1. D019 Ti3Al (0001)/hexagonal WS2 (0001) stack: ML-r2SCAN+rVV10 dipole potential step across the interface -0.3 eV
2. LaSbO (I4/mmm): ML-r2SCAN meta-GGA resistivity–mean free path product (ρλ) 23 ×10⁻¹⁶ Ω m²